Q: What does ML-DFT-r2SCAN give for the (102) surface of MnCu4O3 (P4/mmm)?
A: The surface energy is 0.74 J/m2.